LaGa2As2 (space group P4/nmm) / ML-r²SCAN / predicted band gap: 0.00 eV